Surrogate-model predictions

{"formula": "Re(0001) on HfO2(001) (tetragonal zirconia structure)", "xc": "ML-estimated r²SCAN+rVV10", "remark": "this method failed a lab check: a work of adhesion's change between two substrates", "reversible work per unit area to separate the interface into two free surfaces [J m-2]": 1.8}
{"formula": "Fm-3m ZrN(100) on Fm-3m Cs2PbCl6(100)", "xc": "ML-estimated r²SCAN+rVV10", "remark": "this method failed a lab check: work of separation", "work per unit area to separate the interface into two free surfaces [J m-2]": 0.53}
{"formula": "Hf5Ge3(0001) (P63/mcm) on NiSb2(010) (Pnnm)", "xc": "ML-estimated r²SCAN+rVV10", "work per unit area to separate the interface into two free surfaces [J m-2]": 2.61}
{"formula": "CrB4(101) (Pnnm) on TaIr3(100) (Pm-3m)", "xc": "ML-estimated r²SCAN+rVV10", "work per unit area to separate the interface into two free surfaces [J m-2]": 5.45}
{"formula": "HfSi(001) (Pnma) on HgCdTe2(001) (P-4m2) [zincblende (100)]", "xc": "ML-estimated r²SCAN+rVV10", "remark": "this method failed a lab check: work of separation", "work per unit area to separate the interface into two free surfaces [J m-2]": 1.1}
{"formula": "Bi4Te3(10-14) (R-3m) on MgCO3(10-14) (R-3c)", "xc": "ML-estimated r²SCAN+rVV10", "work per unit area to separate the interface into two free surfaces [J m-2]": 0.3}
{"formula": "Na(110) on NaTaO3(120) (orthorhombic perovskite structure)", "xc": "ML-estimated r²SCAN+rVV10", "remark": "this method failed a lab check: a work of adhesion's change between two substrates", "reversible work per unit area to separate the interface into two free surfaces [J m-2]": 0.71}
{"formula": "CaO2H2(0001) (P-3m1) on C(110) (Fd-3m)", "xc": "ML-estimated r²SCAN+rVV10", "work per unit area to separate the interface into two free surfaces [J m-2]": 0.48}
{"formula": "AuZn(111) (Pm-3m) on Bi(0001) (R-3m)", "xc": "ML-estimated r²SCAN+rVV10", "work per unit area to separate the interface into two free surfaces [J m-2]": 1}
{"formula": "CuScO2(10-10) (P63/mmc) on Si(111) (Fd-3m)", "xc": "ML-estimated r²SCAN+rVV10", "work per unit area to separate the interface into two free surfaces [J m-2]": 1.74}
{"formula": "I-42d CuGaSe2(101) on P-3m1 Tm2O2S(0001)", "xc": "ML-estimated r²SCAN+rVV10", "work per unit area to separate the interface into two free surfaces [J m-2]": 0.44}
{"formula": "Sr(10-10) (P63/mmc) on Ba3P2O8(01-15) (R-3m)", "xc": "ML-estimated r²SCAN+rVV10", "remark": "this method failed a lab check: work of separation", "work per unit area to separate the interface into two free surfaces [J m-2]": 0.83}